Machine-learning estimates, not calculations

Q: What does ML-estimated r2SCAN+rVV10 give for Pm-3n Mo3Ga(110) on F-43m CdS(110) (remark: this method failed a lab check: work of separation)?
A: The work of separation is 2.5 J/m².

Task: estimate the ML-estimated r2SCAN+rVV10 result for P-3m1 HfS2(0001) on P63mc GaN(0001)A.
Answer: work of separation 1.3 J/m²

Q: What does ML-estimated r2SCAN+rVV10 give for a Ni(001) coating on RuB2(110) (remark: this method has passed no lab check, and failed one on pairs that react)?
A: The work of separation is 4.5 J/m².

Task: estimate the ML-estimated r2SCAN+rVV10 result for a PaN(100) (Fm-3m)/CuTe(001) (Pmmn) stack.
Answer: work of separation 1.5 J/m²

Task: estimate the ML-estimated r2SCAN+rVV10 result for a BaTiO3(110) (P4mm)/ThO2(110) (Fm-3m) stack.
Answer: work of separation 1.5 J/m²

Q: What does ML-estimated r2SCAN+rVV10 give for a Zn(0001) coating on Ta-terminated Ta2AlC(0001) (remark: this method has passed no lab check, and failed one on pairs that react)?
A: The work of separation is 3.5 J/m².

Task: estimate the ML-estimated r2SCAN+rVV10 result for P63/mmc Cr2AlC(0001) on R-3 ZnTiO3(10-14) (remark: this method failed a lab check: work of separation).
Answer: work of separation 2.4 J/m²

Q: What does ML-estimated r2SCAN+rVV10 give for a TlBiS2(10-11) (R-3m)/ThS2(001) (Pnma) stack?
A: The work of separation is 0.9 J/m².

Task: estimate the ML-estimated r2SCAN+rVV10 result for a NdTe(100) (Fm-3m)/FeCo(110) (Pm-3m) stack.
Answer: work of separation 2.1 J/m²

Q: What does ML-estimated r2SCAN+rVV10 give for a Ni3Se2(01-12) (R32)/CoSi(110) (P213) stack?
A: The work of separation is 2.1 J/m².

Task: estimate the ML-estimated r2SCAN+rVV10 result for P6222 NbGe2(0001) on R-3c NaNO3(0001) (remark: this method failed a lab check: work of separation).
Answer: work of separation 1.7 J/m²

Q: What does ML-estimated r2SCAN+rVV10 give for Pm-3m LaCd(110) on Fd-3m LaRu2(110)?
A: The work of separation is 2.9 J/m².

Task: estimate the ML-estimated r2SCAN+rVV10 result for a La2O3(0001) (P-3m1)/BaSiF6(11-20) (R-3m) stack.
Answer: work of separation 0.9 J/m²

Q: What does ML-estimated r2SCAN+rVV10 give for a Ta2O5(100) (C2/c)/Al2O3(0001) (R-3c) stack?
A: The work of separation is 1.2 J/m².

Task: estimate the ML-estimated r2SCAN+rVV10 result for P6/mmm YCu5(0001) on P-3m1 Ba5Ta4O15(0001) (remark: this method failed a lab check: work of separation).
Answer: work of separation 1 J/m²

Q: What does ML-estimated r2SCAN+rVV10 give for a VNi3(112) (I4/mmm)/NiSi(001) (Pnma) stack?
A: The work of separation is 4.1 J/m².

Q: What does ML-estimated r2SCAN+rVV10 give for a Mo3B2(201) (P4/mbm)/KErS2(10-14) (R-3m) stack (remark: this method failed a lab check: work of separation)?
A: The work of separation is 1.4 J/m².

Q: What does ML-estimated r2SCAN+rVV10 give for P63/mcm Sc5Ge3(0001) on P63/mmc BaAgP(0001) (remark: this method failed a lab check: work of separation)?
A: The work of separation is 1.6 J/m².

Task: estimate the ML-estimated r2SCAN+rVV10 result for a NdCd(110) (Pm-3m)/BaNb4O6(100) (P4/mmm) stack.
Answer: work of separation 2.3 J/m²

Q: What does ML-estimated r2SCAN+rVV10 give for a SmRh(110) (Pm-3m)/SrTl(110) (Pm-3m) stack?
A: The work of separation is 1.7 J/m².

Task: estimate the ML-estimated r2SCAN+rVV10 result for Pna21 LiB3O5(100) on P21 HfZrO4(001) [ferroelectric hafnia (100)].
Answer: work of separation 1.1 J/m²

Q: What does ML-estimated r2SCAN+rVV10 give for a GeO2(100) (P42/mnm)/SrS2(001) (I4/mcm) stack?
A: The work of separation is 0.9 J/m².

Task: estimate the ML-estimated r2SCAN+rVV10 result for P63/mmc Tm(10-11) on Pnma Ni3B(010).
Answer: work of separation 4.4 J/m²

Task: estimate the ML-estimated r2SCAN+rVV10 result for Pm-3m Ni3Si(100) on Pa-3 FeS2(100) (remark: this method failed a lab check: work of separation).
Answer: work of separation 3 J/m²

Q: What does ML-estimated r2SCAN+rVV10 give for a Nb4N5(100) (I4/m)/PtSb(10-11) (P63/mmc) stack?
A: The work of separation is 2 J/m².

Task: estimate the ML-estimated r2SCAN+rVV10 result for a LaZn5(10-10) (P6/mmm)/InGaN2(100) (Pmc21) [wurtzite (11-20)] stack (remark: this method failed a lab check: work of separation).
Answer: work of separation 2.4 J/m²

Q: What does ML-estimated r2SCAN+rVV10 give for a LaSn3(110) (Pm-3m)/GaF3(01-12) (R-3c) stack (remark: this method failed a lab check: work of separation)?
A: The work of separation is 1.1 J/m².

Q: What does ML-estimated r2SCAN+rVV10 give for a MgSe(100) (Fm-3m)/Ba4Sb2O(001) (I4/mmm) stack?
A: The work of separation is 0.6 J/m².

Task: estimate the ML-estimated r2SCAN+rVV10 result for a Ge(110) (Fd-3m)/Tb2O2Te(103) (I4/mmm) stack.
Answer: work of separation 1 J/m²

Q: What does ML-estimated r2SCAN+rVV10 give for a CuAlS2(101) (I-42d)/ZnSe(110) (F-43m) stack?
A: The work of separation is 0.7 J/m².

Q: What does ML-estimated r2SCAN+rVV10 give for a CoAl(110) (Pm-3m)/Ta2Ni(101) (I4/mcm) stack?
A: The work of separation is 4.6 J/m².

Task: estimate the ML-estimated r2SCAN+rVV10 result for a C(100) (Fd-3m)/BaMg2As2(10-11) (P-3m1) stack.
Answer: work of separation 1.4 J/m²